Approximate values: calculated results with some random noise added.

Property: energy difference ΔE (In site in the bulk-like region of InP minus main interfacial site); system: the Al-for-Ga or Al-for-In substitution at the heterointerface of In0.5Ga0.5As on (001)-oriented InP (1.43×10¹⁴/cm²); approximate r2SCAN value: 0.02 eV.
The approximate r2SCAN data give the interstitial site energy in the bulk-like region of GaAs, referenced to the main interfacial site for the In0.5Ga0.5P/GaAs(001) heterojunction with an interfacial Cu interstitial (1.56×10¹⁴/cm²) as 0.17 eV.
Applied to Mg in place of Ge or Si at the interface of Ge on Si(110) (1.59×10¹⁴ per cm²), approximate r2SCAN gives the E_rel (substitutional, Ge atomic layer 2, main interface site = 0) as 0.0 eV.
Q: What is the approximate r2SCAN energy difference ΔE (Ga site in the bulk-like region of In0.25Ga0.75As minus main interfacial site) for the Be-for-Ga or Be-for-In substitution at the heterointerface of In0.25Ga0.75As on (001)-oriented GaAs (1.56×10¹⁴/cm²)? A: about 0.05 eV.
Modelling the Mg-for-Al or Mg-for-Ga substitution at the heterointerface of AlAs on (001)-oriented GaAs (1.56×10¹⁴/cm²) with approximate HSE06, one finds that the energy difference ΔE (Ga site in the bulk-like region of GaAs minus main interfacial site) is -0.07 eV.
If you need the energy difference ΔE (As site in the bulk-like region of In0.5Ga0.5As minus main interfacial site) for the S-for-As or S-for-P substitution at the heterointerface of In0.5Ga0.5As on (001)-oriented InP (1.43×10¹⁴/cm²), approximate HSE06 gives about 0.07 eV.
Within approximate r2SCAN, the E_rel (substitutional, Si atomic layer 2, main interface site = 0) for substitutional In on Ge or Si sites at the Ge/Si(001) interface (1.69×10¹⁴/cm²) comes to about 0.4 eV.
Going by approximate HSE06, the substitutional impurity energy on the silicon site in the second atomic plane of Si0.75Ge0.25, referenced to the principal interface site for indium substituted for germanium or silicon at the interface of Si0.75Ge0.25 grown on Si(001) (1.69×10¹⁴/cm²) (remark: the alloy is an ordered stand-in) should be about 0.06 eV.
According to approximate r2SCAN, the ΔE vs. main interface site (Ga site, In0.5Ga0.5P atomic layer 1) for the Mn-for-Ga or Mn-for-In substitution at the heterointerface of In0.5Ga0.5P on (001)-oriented GaAs (1.56×10¹⁴/cm²) equals 0.0 eV.
Entry for Te substituting for Ge or Si at the interface between Si0.5Ge0.5 and the Ge(001) substrate (1.55×10¹⁴/cm²) (remark: the alloy is an ordered stand-in): approximate r2SCAN E_rel (substitutional, Ge atomic layer 2, main interface site = 0) = about 0.12 eV.
Here the substitutional impurity energy on the silicon site in the second atomic plane of Si0.75Ge0.25, referenced to the principal interface site for zinc substituted for germanium or silicon at the interface of Si0.75Ge0.25 grown on Si(001) (1.69×10¹⁴/cm²) (remark: the alloy is an ordered stand-in) is given by approximate HSE06 as 0.01 eV.
Going by approximate HSE06, the energy difference ΔE (As site in the bulk-like region of AlAs minus main interfacial site) for O substituting for As at the AlAs/GaAs(001) heterointerface (1.56×10¹⁴/cm²) (remark: a nearly equal site gives another shift) should be about -0.02 eV.
Checked the approximate r2SCAN substitutional impurity energy on the gallium site in the second atomic plane of In0.25Ga0.75N, referenced to the principal interface site for the Mn-for-Ga or Mn-for-In substitution at the heterointerface of In0.25Ga0.75N on (0001)-oriented GaN (2.85×10¹⁴/cm²) (remark: a nearly equal site gives another shift) and got -0.01 eV.
The approximate HSE06 value of the energy with respect to the main interfacial site when replacing Si in the silicon interior for substitutional N on Ge or Si sites at the Ge/Si(001) interface (1.69×10¹⁴/cm²) (remark: another sort of site lies lower) is 0.03 eV.
If approximate HSE06 is used for an interstitial Br atom at the Si0.5Ge0.5-on-Si(111) interface (1.95×10¹⁴/cm²) (remark: another sort of site lies lower; the alloy is an ordered stand-in), the resulting interstitial site energy in the bulk-like region of Si0.5Ge0.5, referenced to the main interfacial site is 0.03 eV.
For the Zn-for-Al or Zn-for-Ga substitution at the heterointerface of Al0.5Ga0.5As on (001)-oriented GaAs (1.56×10¹⁴/cm²), the approximate HSE06 energy difference ΔE (Ga site in the bulk-like region of Al0.5Ga0.5As minus main interfacial site) is 0.08 eV.
